Machine-learning estimates, not calculations

| compound | case | theory | remark | result |
|---|---|---|---|---|
| w-AlN | complex of Ge on the Al site and Mn substituting for Al | estimated HSE06 | shallow levels aren't counted | 0/-2 thermodynamic level (from VBM) 5.15 eV |
| monoclinic Ga2O3 | N-on-O substitution and Lu substituting for Ga side by side | estimated HSE06 | shallow levels aren't counted | +4/+2 ionization level above the VBM 0.76 eV |